Si2ON2 (disilicon dinitride oxide) [Pm-3m] by ML-r2SCAN → estimated band gap 5.19 eV
Ta3PdAl2C [Fd-3m] by ML-r2SCAN → bulk modulus 221 GPa
Cr3Ni on amorphous ZrO2 by ML-r2SCAN (remark: a learned potential made the glass) → unrelaxed work of separation 2.87 J/m²
Hf (10-11) (P63/mmc) on a Bi2Te3 (0001) (R-3m) substrate by ML-r²SCAN+rVV10 with HSE06 band edges (remark: this method failed a lab check) → electron barrier -0.53 eV
MgCd2ZnS4 [I-4], P dopant on a S site, at the chemical potential limit most favorable to the defect by ML-r²SCAN+rVV10 with HSE06 band edges (remark: further charges may be stable) → formation energy with Fermi level in mid gap 1.39 eV
CrZn6Pt2 [Fmmm] by ML-r2SCAN → plasma frequency 4.55 eV
Na3AgTe2 (101) surface [Pnma] by ML-r²SCAN+rVV10 → ionization potential 3.58 eV
Rb3La3US8 [R-3m] by ML-r²SCAN+rVV10 → mean lattice thermal conductivity with one isotope of each element at 300 K by the Boltzmann equation in r2SCAN 1.94 W/(m K)
ScCu9Sn2 [R-3m] by ML-r2SCAN → estimated band gap 0.00 eV
EuScF5 [Immm] by ML-r2SCAN → mean electron mass 1.74 electron masses
KCa6O6(O2) [P4/nmm] by ML-r²SCAN+U → shear modulus 44.6 GPa
Ti2ZnN (11-23) surface [R-3m] by ML-RPBE → adsorption energy of N by RPBE -2.01 eV
C12H13N3O5 [P-1] by ML-r²SCAN+rVV10 → hole mass 9.8 m_e
LaAl3SnC4 [I4/m], neutral missing Al atom, under aluminum-rich conditions by ML-r2SCAN → defect formation energy 4.08 eV
YPb3/CdS (10-10) Schottky contact by ML-r2SCAN → interface energy -0.88 J/m²
AgAu6O [Fmmm] by ML-r2SCAN → plasma frequency 4.97 eV
K6CaH8 [Fm-3m] by ML-r2SCAN → mean electron mass 0.67 electron masses
Ta2Ni3Se8 [Pbam], Sb on Se's site by ML-HSE06 (remark: further charges may be stable) → transition level above valence band (0/-1) 0.53 eV
NaLi7Au8F32 [I422] by ML-PBE0 → estimated band gap 5.37 eV
α-trigermanium tetranitride, Cl dopant on a N site by ML-HSE06 (remark: further charges may be stable) → transition level above valence band (+1/0) 2.38 eV
Bi2Zr2O5Se2 [I4/mmm], for T = 300 K by ML-r2SCAN → isotopically pure lattice thermal conductivity 3.5 W/(m K)
Nb5Cr2 (10-11) surface [R-3m] by ML-r2SCAN → surface energy 2.48 J/m²
Hf5Cr5SnGe4 (0001) surface [P-3] by ML-r2SCAN → adsorption energy of H2O by r2SCAN -1.21 eV
1L GaS contacted by Rh (111) by ML-r²SCAN+rVV10 → unrelaxed work of separation 1.23 J/m²